Output of a DFT surrogate for materials that may not exist.

Calculations on Cr2DyGdO9 (P-1, No. 2) with ML-DFT (r2SCAN) yield an electron effective mass of 4 m_e.
With ML-r²SCAN+U, we obtain for CdNi2O6Te (P1, No. 1) an electron effective mass of 0.3 m_e.
With ML-DFT (r2SCAN), we obtain for AuCu3Gd8Rb4Te16 (C2/m, No. 12) an electron effective mass of 0.8 m_e.
Calculations on Lu3S24Sc13 (P1, No. 1) with ML-DFT (r2SCAN) yield an electron effective mass of 1.2 m_e.
With ML-DFT (r2SCAN), we obtain for ordered Cs0.75Rb2.25Mg2H7 (P-3m1, No. 164) an electron effective mass of 0.6 m_e.
Calculations on Br9Cs3V2 (P6_3/mmc, No. 194) with ML-r²SCAN+U+rVV10 yield an electron effective mass of 11 m_e.
Calculations on Ca2Fe2O34V15 (P3m1, No. 156) with ML-r²SCAN+U yield an electron effective mass of 11 m_e.
With ML-r²SCAN+rVV10, we obtain for CeK3Pu2Se6 (C2/m, No. 12) an electron effective mass of 21 m_e.
With ML-r²SCAN+U, we obtain for Cr2Fe4O27Te2W4 (R-3c, No. 167) an electron effective mass of 8 m_e.
Calculations on MnMo5O36Y18 (P1, No. 1) with ML-r²SCAN+U yield an electron effective mass of 13 m_e.
Calculations on C6H18Cl4MnN2 (P21/c) with ML-r²SCAN+rVV10 yield an electron effective mass of 17 m_e.
Calculations on Rb4KCsBi2 (P-6m2) with ML-r²SCAN+rVV10 yield an electron effective mass of 0.13 m_e.